Estimates, from a fitted model

# ML-estimated highest phonon frequency [wavenumbers]; ML-estimated volume per atom [Å³]; ML-estimated thermal conductivity [W m⁻¹ K⁻¹]
TmGaO<sub>3</sub> is 700 11.73 7.3
Rb4Si3B6O17 is 1400 12.50 2.7
Hf0.5Ti0.5SiO4 is 1000 10.54 6.9
Mg2FeSbO6 is 730 10.39 7.2
ZrNiO<sub>3</sub> is 690 10.94 6.0
Dy<sub>3</sub>Cr<sub>2</sub>O<sub>8</sub> is 730 11.47 3.5
Pr<sub>0.864</sub>Gd<sub>0.096</sub>MnO<sub>3</sub> [Pnma] is 620 12.03 2.7
LaScC [I4/mmm] is 450 21.9 7.9
Li<sub>4</sub>H<sub>16</sub>S<sub>4</sub>Fe<sub>3</sub>F<sub>4</sub> is 2300 10.72 1.9